The numbers that follow are not calculations or measurements: all are machine-learned estimates of what the specified method would give. Some random noise has been added.

For reference, the ML-estimated HSE06 neutral-state binding energy for a pair of adjacent defects in Ga2O3 comprising the C_i defect and Sb on the O sublattice is 0.3 eV.
For the binding energy for S occupying one Si site paired with an extra vanadium atom between lattice sites at nearest-neighbour distance in SiGe (F-43m) (remark: all defects neutral), the ML-estimated HSE06 value is about 1.49 eV.
Next is Mg on the Si sublattice paired with Bi occupying one Si site at nearest-neighbour distance in SiGe, where ML-estimated HSE06 puts the binding energy (separated minus paired, all defects neutral) at about 1.31 eV.
ML-estimated r2SCAN segregation energy per atom (most stable interface position minus a position inside the semiconductor) for a single In atom replacing Si at an interface site in the Ga/Si(001) stack (remark: an idealized interface): -1.7 eV.
In the case of the NiAl(110)/WSi-ended W5Si3(110) (W5Si3 structure) stack with S at 13.4 atoms per nm² between the layers (remark: this method has passed no lab check, and failed one on pairs that react), the relaxed work of separation (cost per unit area of detaching the film, with the impurity on the more favourable face) from ML-estimated r2SCAN+rVV10 is 2.1 J/m2.
